Approximate values: calculated results with some random noise added.

With the approximate HSE06 functional, the migration barrier (in all three dimensions) for B migration by the interstitial mechanism in InP (F-43m, zinc-blende, charge +1) works out to 1.2 eV.
Approximate r2SCAN | Cr diffusing interstitially in germanium dioxide (P42/mnm, rutile, triply positive, unpaired electrons: 3) | upper bound on the migration barrier (in all three dimensions) | about 1.59 eV
For GeS on BiOI (remark: this method failed a lab check: barrier for holes), approximate r2SCAN+rVV10 with HSE06 band edges gives the hole barrier from the lower sheet into the upper as -1.5 eV.
For a system consisting of a vertical BN/GeI2 heterostructure of monolayers, the approximate r2SCAN+rVV10 with HSE06 band edges electron barrier from the lower sheet into the upper is 2.42 eV.
In the approximate r2SCAN+rVV10 description of Pnma NiGe(011) on Fm-3m TbAs(100), the work of separation is about 1.61 J/m².
Approximate r2SCAN with HSE06 band edges hole barrier for MoP on a β-Ga2O3(100) substrate (remark: this method failed its lab check): 2.55 eV.
The approximate HSE06 value of the binding energy (positive if they attract) (between neutral defects) for the Al-La pair (Al_Hf–La_Hf) in HZO (Pc, ordered alloy) (remark: the host may rearrange around Al_Hf–La_Hf(0)) is 2.2 eV.
For the Ge-W pair (Ge_In–W_In) in bixbyite indium oxide, we find the approximate r2SCAN binding energy (positive if they attract) (Ge_In(+1) + W_In(+3) → Ge_In–W_In(+4)) to be about -1.01 eV.
Using approximate HSE06, we find that the metastable transition level above valence band (-3/-4) for the Ca-Sr pair (Ca_Hf–Sr_Hf) in monoclinic hafnium oxide (P21/c) is about 2.24 eV.
